CsBaYBr6 (space group No. 149) was studied in ML-r2SCAN+rVV10 shifted to the HSE06 gap, where its direct absorption at 589 nm equals 0.0 per μm.